Machine-learning estimates, not calculations

3C-SiC (F-43m), complex of C at a Si site and a Sn atom occupying a Si site by estimated HSE06 => neutral complex dissociation energy 0.16 eV
wurtzite GaN (P63mc), 1NN complex of the N_i defect with the V_Ga defect by surrogate HSE06 => binding energy (positive if they attract) (v_Ga(-2) + N_i(0) → v_Ga–N_i(-2)) 3.19 eV
germanium, complex of Al substituting for Ge and a Pd_Ge substitution by ML-predicted HSE06 => binding energy associated with Al_Ge(-1) + Pd_Ge(0) → Al_Ge–Pd_Ge(-1) 0.4 eV
diamond cubic Si (Fd-3m), nearest-neighbor pair of an extra, interstitial Fe atom and a F atom at an interstitial site by ML-HSE06 => binding energy in the neutral charge state 1.26 eV
baddeleyite-type HfO2, single Li atom replacing Hf and C at a site normally held by O side by side by surrogate HSE06 => binding energy (positive if they attract) (C_O(+3) + Li_Hf(-3) → C_O–Li_Hf(0)) 3.84 eV
HfSiO4 (I41/amd), C at an interstitial site directly beside a single Sn atom replacing Si by ML-predicted HSE06 => neutral complex dissociation energy 0.6 eV
zinc-blende InP, extra, interstitial P atom beside Sr on the In site by ML-predicted HSE06 => pair binding energy at total charge -1 0.4 eV
bulk hexagonal BN, Sr_B-Cl_i pair by ML-HSE06 => energy released by the reaction Sr_B(-1) + Cl_i(0) → Sr_B–Cl_i(-1) 2.02 eV